Neural-network predictions for materials that may not exist (not calculations)

Mn solute in Ag at 600 K / ML-r2SCAN / grain boundary segregation free energy: -0.01 eV